rubidium sodium vanadium oxide RbNaV4O11 (space group P-4m2, #115); ML-r2SCAN meta-GGA; hole mass: 5 m_e
strontium beryllium iodide SrBe2I6 (space group C2/m, #12); ML-r²SCAN+rVV10; hole mass: 1.7 m_e
lanthanum bismuth molybdenum oxide La4BiMo3O12 (space group P-1, #2); ML-r²SCAN+U; hole mass: 5 m_e
sodium silver manganese telluride NaAgMnTe2 (space group P1, #1); ML-r²SCAN+rVV10; hole mass: 0.9 m_e
copper zinc oxide Cu2Zn3O4 (space group P1, #1); ML-r2SCAN meta-GGA; hole mass: 2.9 m_e
aluminum hafnium oxide Al2HfO5 (space group Cmc21, #36); ML-r2SCAN meta-GGA; hole mass: 2.3 m_e
francium aluminum sulfide FrAlS2 (space group Pmma, #51); ML-r²SCAN+rVV10; hole mass: 1.4 m_e
lanthanum copper indium oxide LaCu2InO4 (space group P-3m1, #164); ML-r2SCAN meta-GGA; hole mass: 4 m_e
Hg5Se3Br4 (space group C2/m, #12); an ML model of a calculation of effective masses (r²SCAN on HSE06's structure, without spin-orbit coupling); mean hole mass: 1.7 mₑ
potassium cadmium telluride K2Cd2Te3 (space group C2/c, #15); ML-r²SCAN+rVV10; hole mass: 0.8 m_e
La2MnO2Se2 (space group P-4m2, #115); ML-r2SCAN meta-GGA; hole mass: 2.1 m_e
nickel palladium platinum oxide Ni3PdPt2O9 (space group P3c1, #158); ML-r²SCAN+U; hole mass: 4 m_e
ZnBi5O8F3 (space group P-4, #81); ML-r²SCAN+rVV10; hole mass: 6 m_e
aluminum iridium selenide AlIrSe3 (space group Pnma, #62); ML-r2SCAN meta-GGA; hole mass: 1.5 m_e
Pb2TeAlO6 (space group R-3m, #166); ML-r2SCAN meta-GGA; hole mass: 2.1 m_e
sodium dysprosium chloride NaDyCl4 (space group P-1, #2); ML-r²SCAN+rVV10; hole mass: 2.9 m_e
lithium tin selenide Li2Sn3Se4 (space group Pa-3, #205); ML-r²SCAN+rVV10; hole mass: 0.8 m_e
Ga2GeTe (space group Pmc21, #26); ML-r²SCAN+rVV10; hole mass: 0.3 m_e
cesium uranium sulfide Cs3US4 (space group Cmmm, #65); ML-r²SCAN+rVV10; hole mass: 2.6 m_e
KOsOF4 (space group C2/m, #12); ML-r2SCAN meta-GGA; hole mass: 4 m_e
Rb2HfTe3O12 (space group R-3m, #166); ML-r2SCAN meta-GGA; hole mass: 3.0 m_e
RbV2SO8 (space group P-1); ML-r²SCAN+U; hole mass: 8 m_e
RbNa2SbS4 (space group I-42m); ML-r²SCAN+rVV10; hole mass: 2.5 m_e
HScAs4O12 (space group C2/c, #15); ML-r2SCAN meta-GGA; hole mass: 11 m_e
K2NaInF6 (space group Fm-3m); ML-r2SCAN meta-GGA; hole mass: 5 m_e
Mg4Np2AsPO16 (space group Cmmm); ML-r2SCAN meta-GGA; hole mass: 9 m_e
Li7Y3Hf14ScN25 (space group C2, #5); ML-r2SCAN meta-GGA; hole mass: 0.9 m_e
LiCe3ZnCoMo6S14 (space group I4/mmm); ML-r²SCAN+rVV10; hole mass: 4 m_e
C13H14Cl2N4OCu (space group P2/c, #13); ML-r²SCAN+rVV10; hole mass: 14 m_e
Na4BAuP2 (space group C2/m, #12); ML-r2SCAN meta-GGA; hole mass: 0.6 m_e
LiAcNb2O7 (space group P4/mmm); ML-r2SCAN meta-GGA; hole mass: 2.7 m_e
ordered Zr0.9375Ti0.0625O2 (space group P1, #1); ML-r2SCAN meta-GGA; hole mass: 4 m_e